Machine-learning estimates, not calculations

{"compound": "Fd-3m YNi2(111) on Fm-3m NiSi2(111)", "method": "surrogate r2SCAN+rVV10", "work of separation [J/m²]": 3.84}
{"compound": "Mg(0001)/AlP(110) interface", "method": "surrogate r2SCAN+rVV10", "remark": "this method failed a lab check: work of separation", "work of separation [J/m²]": 1.09}
{"compound": "Im-3m Cs(110) on R-3m KErS2(10-14)", "method": "surrogate r2SCAN+rVV10", "remark": "this method failed a lab check: work of separation", "work of separation [J/m²]": 0.56}
{"compound": "MgB₂(101̄0)/LaOS(201) interface", "method": "surrogate r2SCAN+rVV10", "remark": "this method failed a lab check: work of separation", "work of separation [J/m²]": 1.82}
{"compound": "CaO(100)/Ca₄Sb₂O(001) interface", "method": "surrogate r2SCAN+rVV10", "work of separation [J/m²]": 0.78}
{"compound": "ThN(100)/Lu(101̄0) interface", "method": "surrogate r2SCAN+rVV10", "work of separation [J/m²]": 2.3}
{"compound": "BeAl₂O₄(010)/BeO(112̄0) interface", "method": "surrogate r2SCAN+rVV10", "work of separation [J/m²]": 1.24}
{"compound": "Pm-3m TbZn(110) on Pm-3m LiTl(100)", "method": "surrogate r2SCAN+rVV10", "work of separation [J/m²]": 1.62}